Q: What does ML-r2SCAN+rVV10 give for glassy tellurium niobium oxide (Nb/(Te+Nb) = 0.21) (remark: a learned potential made the glass)?
A: The Young's modulus E is 51.6 GPa.

Task: estimate the ML-r2SCAN+rVV10 result for monolayer arsenene supported on Tl(0001).
Answer: work per unit area to rigidly separate the interface 0.48 J m-2

Q: What does ML-DFT (r2SCAN) give for Ca5Si3 in contact with CdZnTe2(001)?
A: The interfacial energy σ is -1.31 J m-2.

Q: What does ML-r2SCAN+rVV10 give for MgGa2Se4 [R-3m]?
A: The heat of formation is -0.91 eV/atom.

Q: What does ML-r2SCAN with HSE06's shift give for glassy MgAlTiOx (Mg:Al:Ti = 48:47:5) (remark: a learned potential made the glass; this method failed a lab check)?
A: The estimated optical band gap (Tauc) is 4.66 eV.

Q: What does ML-DFT (r2SCAN) give for amorphous SiO2/HfO2 with an oxide layer of Po, at 3.6×10¹⁴ cations/cm² (remark: a learned potential made the glass; this method failed a lab check; the HfO2 is largely crystalline)?
A: The change in threshold voltage is -0.844 V.

Q: What does ML-r2SCAN+rVV10 give for cubic LaPt2(111) on an orthorhombic LiB3O5(100) substrate (remark: this method failed a lab check)?
A: The work of separation is 1.48 J m-2.

Q: What does ML-HSE06 + spin-orbit coupling give for In0.125Ga0.875As0.8125Sb0.1875/HgS, (001) orientation, at the in-plane lattice constant of InP (remark: this method failed a lab check)?
A: The VBO (In0.125Ga0.875As0.8125Sb0.1875 − HgS) is 0.76 eV.

Q: What does ML-r2SCAN with HSE06 band edges give for Ti2Ga on GaN(000-1) (remark: this method failed a lab check)?
A: The Schottky barrier height for electrons is 0.61 eV.

Task: estimate the ML-DFT-PBEsol result for In5AgRh7Au8 [Imm2].
Answer: estimated E_gap 0.00 eV

Q: What does ML-DFT (r2SCAN) give for the (100) face of potassium bromate [Pnma] (from the bulk band edges)?
A: The ionization potential (IP) is 6.69 eV.

Q: What does ML-DFT (r2SCAN) give for a neutral nitrogen-site vacancy (V_N) in Sc2Hf3N4 [C2/m] (N-rich regime)?
A: The E_form is 4.30 eV.

Task: estimate the ML-r2SCAN+rVV10 result for C3H7N3O4S [P2_1/c].
Answer: heat of formation -0.55 eV/atom

Q: What does ML-r2SCAN with HSE06 band edges give for O vacancy in MgRh2O4 [Fd-3m] (in the growth that favours it most) (remark: further charges may be stable)?
A: The formation energy ΔEf with the Fermi level at the center of the bandgap is 2.02 eV.

Task: estimate the ML model of a learned potential result for glassy Ga–Ge–Si–As–S (19 at.% Ga, 4 at.% Ge, 10 at.% Si, 32 at.% As and 35 at.% S).
Answer: density (d) 3.54 g/cm^3

Q: What does ML-r2SCAN with HSE06's shift give for amorphous Zr86Al8Si6 oxide (remark: a learned potential made the glass; this method failed a lab check)?
A: The estimated optical band gap (Tauc) is 5.17 eV.